monoclinic ScAgCaS3 (space group P21/m, monoclinic), Ag-on-Ca antisite defect (AgCa) / ML-r2SCAN with HSE06 band edges (remark: further charges may be stable) / (0/-1) CTL above the VBM: 0.05 eV
monoclinic Cd2Zr3Na2Se2O12 (space group C2/c, monoclinic) / ML-HSE06 / high-frequency dielectric constant: 3.66